# Neural-network predictions

When a RuB₂ contact to 6H-SiC(0001̄) is calculated with ML-r²SCAN with HSE06 band edges (remark: this method failed a lab check), the electron barrier is 1.00 eV.
When a ScSn₂ contact to Si(111) is calculated with ML-r²SCAN with HSE06 band edges (remark: this method failed a lab check), the electron barrier is 0.22 eV.
When an ErSi contact to α-Ga₂O₃(0001) is calculated with ML-r²SCAN with HSE06 band edges (remark: this method failed a lab check; 4f levels left out), the electron barrier is -0.02 eV.
When a Mo₃Os contact to SiGe(110) is calculated with ML-r²SCAN with HSE06 band edges (remark: this method failed a lab check), the electron barrier is 0.66 eV.
When a VPd₃ contact to ZnSe(001) is calculated with ML-r²SCAN with HSE06 band edges (remark: this method failed a lab check), the electron barrier is 1.27 eV.
When a ReSi contact to CdZnTe₂(110) is calculated with ML-r²SCAN with HSE06 band edges (remark: this method failed a lab check), the electron barrier is 0.63 eV.
We ran ML-r²SCAN with HSE06 band edges on a CuS contact to AlGaN₂(0001) (remark: this method failed a lab check) and found that its electron barrier is 1.47 eV.
When a Co₂Si contact to SiGe(100) is calculated with ML-r²SCAN with HSE06 band edges (remark: this method failed a lab check), the electron barrier is 0.72 eV.
We ran ML-r²SCAN with HSE06 band edges on a NbRh contact to SiGe(110) (remark: this method failed a lab check) and found that its electron barrier is 0.70 eV.
We ran ML-r²SCAN with HSE06 band edges on a TiIr₃ contact to Si(111) (remark: this method failed a lab check) and found that its electron barrier is 0.62 eV.
We ran ML-r²SCAN with HSE06 band edges on Zr2Si on InGaAs2(001) (remark: this method failed a lab check) and found that its electron barrier is -0.10 eV.
We ran ML-r²SCAN with HSE06 band edges on a CoSi₂ contact to 3C-SiC(110) (remark: this method failed a lab check) and found that its electron barrier is 0.55 eV.
We ran ML-r²SCAN with HSE06 band edges on an Yb₃Ge₅ contact to AlGaSb₂(110) (remark: this method failed a lab check) and found that its electron barrier is 0.37 eV.
When a Zr₂Rh contact to β-Ga₂O₃(2̄01) is calculated with ML-r²SCAN with HSE06 band edges (remark: this method failed a lab check), the electron barrier is -0.24 eV.
We ran ML-r²SCAN with HSE06 band edges on a CoIn₃ contact to AlSb(001) (remark: this method failed a lab check) and found that its electron barrier is 0.99 eV.
When a ScB₂ contact to 3C-SiC(100) is calculated with ML-r²SCAN with HSE06 band edges (remark: this method failed a lab check), the electron barrier is 0.35 eV.
When a WSi₂ contact to AlGaAs₂(110) is calculated with ML-r²SCAN with HSE06 band edges (remark: this method failed a lab check), the electron barrier is 0.85 eV.
When Li on GaN(10-10) is calculated with ML-r²SCAN with HSE06 band edges (remark: this method failed a lab check), the electron barrier is 1.01 eV.
We ran ML-r²SCAN with HSE06 band edges on Zr2Ni on GaAs(001) (remark: this method failed a lab check) and found that its electron barrier is 0.53 eV.
When a Mg₂La contact to H-terminated diamond(110) is calculated with ML-r²SCAN with HSE06 band edges (remark: this method failed a lab check), the electron barrier is 4.50 eV.
We ran ML-r²SCAN with HSE06 band edges on an Yb₃Ge₅ contact to α-Ga₂O₃(0001) (remark: this method failed a lab check) and found that its electron barrier is 0.29 eV.
We ran ML-r²SCAN with HSE06 band edges on a Nb₃Ga contact to 6H-SiC(0001̄) (remark: this method failed a lab check) and found that its electron barrier is 1.26 eV.
We ran ML-r²SCAN with HSE06 band edges on a LaOs₂ contact to InGaP₂(001) (remark: this method failed a lab check) and found that its electron barrier is 0.53 eV.
We ran ML-r²SCAN with HSE06 band edges on a Nb₃Ir contact to ZnO(0001̄) (remark: this method failed a lab check) and found that its electron barrier is 0.21 eV.
We ran ML-r²SCAN with HSE06 band edges on an YCu₂ contact to AlGaSb₂(001) (remark: this method failed a lab check) and found that its electron barrier is 0.18 eV.
We ran ML-r²SCAN with HSE06 band edges on a Mg₂Au contact to Si(110), with Hf segregation (remark: this method failed a lab check) and found that its electron barrier is 0.49 eV.
When a TaPd₃ contact to CdS(101̄0) is calculated with ML-r²SCAN with HSE06 band edges (remark: this method failed a lab check), the electron barrier is 0.27 eV.
We ran ML-r²SCAN with HSE06 band edges on an IrGa contact to O-terminated diamond(100) (remark: this method failed a lab check) and found that its electron barrier is 3.37 eV.
When a LaOs₂ contact to AlN(0001) is calculated with ML-r²SCAN with HSE06 band edges (remark: this method failed a lab check), the electron barrier is 2.56 eV.
We ran ML-r²SCAN with HSE06 band edges on a PdSb contact to Ge(111) (remark: this method failed a lab check) and found that its electron barrier is 0.65 eV.
We ran ML-r²SCAN with HSE06 band edges on a Co contact to AlN(0001̄) (remark: this method failed a lab check) and found that its electron barrier is 3.04 eV.
We ran ML-r²SCAN with HSE06 band edges on a Ta₅Sb₄ contact to Cd₂SeTe(001) (remark: this method failed a lab check) and found that its electron barrier is 0.12 eV.